Nb4CrPd3 (space group P4/mmm); ML-r²SCAN; DOS at the Fermi level: 0.79 per eV per atom